Ni3Al2Sn in P-3m1, (11-20) surface by ML-r2SCAN meta-GGA → work function φ 4.7 eV
Si0.03125Ge0.96875/GaAs0.75Sb0.25 on In0.375Al0.625As(001) by ML-HSE06 + spin-orbit coupling (remark: this method failed a lab check) → barrier height for electrons going from Si0.03125Ge0.96875 to GaAs0.75Sb0.25 0.1 eV